Calculated results with some random noise added

Compound  Case  Method  Remark  Complex binding energy for neutral defects (energy cost of separating the pair) [eV]
m-hafnium dioxide  Sr–vacancy complex (Sr(Hf)–V(O))  approximate DFT-HSE06  the host may rearrange around Sr_Hf(0)  7.04